compound, symmetry, system, functional, remark, result
In2Ir4Ta3Sb3, P-43m, (1 1 1) facet, ML-r2SCAN+rVV10, -, γ_surf 1.97 J/m²
ordered Mg0.25Hg0.25Cd0.5S, I-42m, point defect Ni(Mg), ML-HSE06, further charges may be stable, (+1/0) level relative to the valence band maximum 0.28 eV
Si1−xSnx (x = 0.03125)/Ge1−xSnx (x = 0.09375) interface (substrate: Ge0.875Sn0.125(001)), -, -, ML-HSE06 with spin–orbit coupling, this method failed a lab check, ΔEv (first layer relative to the second layer) -0.46 eV
BaGeP2O8, C2/m, (1 1 -2) facet, ML-r²SCAN, -, valence band maximum below the vacuum level 7.62 eV
SbO5P, P212121, -, ML-r²SCAN, -, ε_inf 2.95
Rb2FrF3, P4, -, ML-r²SCAN, without LO-TO splitting, ω_max(Γ) 238 cm⁻¹
Cu3Ta2P4O18, P21, -, "ML-r2SCAN, with HSE06's ε∞", -, static dielectric constant 9.4
Sr3InSe4Cl, I4/mcm, "(110) surface, from the bulk band edges", ML-HSE06, -, valence band maximum below the vacuum level 6.06 eV
amorphous B0.4Ta0.35Si0.2Sr0.05O1.925, -, -, ML-r2SCAN+rVV10, a learned potential made the glass, elastic modulus (E) 60 GPa
AgTl2LiS4, I-4, -, ML-r2SCAN+rVV10, -, estimated E_gap 0.63 eV
amorphous Si0.63Zr0.27B0.1O1.95, -, -, ML-r2SCAN+rVV10, a learned potential made the glass, E_form -3.08 eV/atom
"amorphous SiMgLaOxNy (Si:Mg:La = 51:46:3, O:N = 92:8)", -, -, an ML model of a learned potential, -, ρ_mass 2.82 g/cm3
VCuK2Te4, Fddd, -, ML-HSE06, -, ε_inf 7.13
amorphous W81Zr19, -, -, ML-r²SCAN, a learned potential made the glass; the modulus is about 15% above a fully relaxed glass's, elastic modulus (E) 171 GPa
Ru3NbC, Pm-3m, -, ML-r²SCAN, -, electrical resistivity at 300 K 34.6 uOhm cm
Ti5Si, Cmmm, -, ML-r²SCAN, -, K0 121 GPa